Estimates, from a fitted model

# ML-estimated bulk modulus B [gigapascals]; ML-estimated melting point T_m [K]; ML-estimated atomic volume [Å³ per atom]; ML-estimated Debye temperature [K]
Cd0.85Te0.15 is 43.7 696 24.9 156
HfMg2Bi2 is 54 1198 25.6 189
Si4Pd is 133 1083 16.04 463
Y0.9Ce0.1 is 40.0 1516 33.1 213
Nb0.62W0.38 is 222 2730 17.10 303
Sc2GeI2 is 31.1 1392 28.7 219
NaLiBi2S2O6 is 44.2 947 15.12 269
H0.05CdP1.7Si0.3 is 65 1142 21.3 292